crystal & space group & system & functional & VBM depth below vacuum [eV] \\
\hline
MnB$_{12}$H$_{12}$ & C2/m & (100)-oriented surface & ML-r2SCAN+rVV10 & 5.7 \\
Mg2ScSbN4 & Pmn21 & (010) surface & ML-r2SCAN+rVV10 & 5.1 \\
SnZr$_3$Ca$_4$O$_{12}$ & I4mm & (100)-oriented surface & ML-r2SCAN+rVV10 & 5.2 \\
TiCa$_2$O$_4$ & I4/mmm & (100)-oriented surface & ML-r2SCAN & 5.0 \\
K$_4$RbCsP$_2$ & R$\bar{3}$m & (10$\bar{1}$4)-oriented surface & ML-r2SCAN & 1.7 \\
Mg2CdF6 & P42/mnm & (110) surface & ML-r2SCAN & 8.8 \\
BeZrSiO5 & P21/c & (100) surface & ML-r2SCAN & 7.5 \\
zinc telluride & - & (110)-oriented surface & ML-r2SCAN+rVV10 & 5.4 \\